Estimates for ideal, clean interfaces

- tetragonal NiF2(100) on top of rhombohedral BiAlO3(11-20): estimated r2SCAN+rVV10 separation work 1.85 J/m2
- F-43m TiNiSn(100) on Pm-3m SrTiO3(100): estimated r2SCAN+rVV10 separation work 1.75 J/m2
- Fm-3m Cu(110) on Pnnm CuSe2(001): estimated r2SCAN+rVV10 separation work 2.16 J/m2
- tetragonal ZnGa2Te4(100) on top of orthorhombic ZnCl2(100): estimated r2SCAN+rVV10 separation work 0.24 J/m2
- antiperovskite Ti3AlC(100) on top of hexagonal close-packed Lu(0001): estimated r2SCAN+rVV10 separation work 3.23 J/m2
- fluorite-type DyH2(111) on top of monoclinic Cu2SiS3(010): estimated r2SCAN+rVV10 (remark: this method failed a lab check: work of separation) separation work 1.46 J/m2
- hexagonal TaB2(10-11) on top of orthorhombic Zn2SnO4(010) [spinel (110)]: estimated r2SCAN+rVV10 (remark: this method failed a lab check: work of separation) separation work 2.65 J/m2
- L12 PaIr3(111) on top of body-centered cubic Na(111): estimated r2SCAN+rVV10 separation work 1.86 J/m2
- P-6m2 NbN(10-10) on Fm-3m Rb2Se(111): estimated r2SCAN+rVV10 (remark: this method failed a lab check: work of separation) separation work 0.4 J/m2
- rutile-type IrO2(100) on top of orthorhombic Mo2C(111): estimated r2SCAN+rVV10 separation work 4.24 J/m2
- rock-salt ThGe(100) on top of monoclinic Y2Si2O7(110): estimated r2SCAN+rVV10 (remark: this method failed a lab check: work of separation) separation work 0.93 J/m2
- Pnma PtSi(011) on Pmc21 InGaN2(110) [wurtzite (10-10)]: estimated r2SCAN+rVV10 (remark: this method failed a lab check: work of separation) separation work 3.14 J/m2
- tetragonal MoO2(100) on top of tetragonal TiAl3(101): estimated r2SCAN+rVV10 separation work 2.88 J/m2
- tetragonal ZrAl3(001) on top of hexagonal Pt2Si3(0001): estimated r2SCAN+rVV10 separation work 3.16 J/m2
- I-42d CuInTe2(110) on R-3m RbTbSe2(10-14): estimated r2SCAN+rVV10 separation work 0.43 J/m2
- hexagonal NbAu2(11-20) on top of rhombohedral TiNb3O6(10-11): estimated r2SCAN+rVV10 (remark: this method failed a lab check: work of separation) separation work 1.6 J/m2
- tetragonal Ti2N(210) on top of Cu3Au-type NbIr3(111): estimated r2SCAN+rVV10 separation work 4.6 J/m2
- tetragonal Zr2Ni(110) on top of tetragonal CdAs2(100): estimated r2SCAN+rVV10 (remark: this method failed a lab check: work of separation) separation work 3.36 J/m2
- cubic Tl2PtCl6(111) on top of cubic Cs2PtCl6(111): estimated r2SCAN+rVV10 separation work 0.3 J/m2
- P4/mmm CoPt(101) on Fd-3m LaRu2(111): estimated r2SCAN+rVV10 separation work 3.36 J/m2
- P-3m1 Ta2C(01-11) on R-3c Zr3O(10-11): estimated r2SCAN+rVV10 separation work 3.16 J/m2
- hexagonal Tm(10-11) on top of trigonal Er2O2Se(0001): estimated r2SCAN+rVV10 (remark: this method failed a lab check: work of separation) separation work 2.53 J/m2
- rhombohedral CuRhO2(01-12) on top of tetragonal KGa3(112): estimated r2SCAN+rVV10 separation work 1.6 J/m2
- orthorhombic Zr3AlN(021) on top of cubic Si(100): estimated r2SCAN+rVV10 (remark: this method failed a lab check: work of separation) separation work 3.12 J/m2